ML estimates for materials that may not exist (not first-principles results):

1. CrB3 (space group R-3m), (10-11) surface plane: ML-r2SCAN surface formation energy 2.85 J m⁻²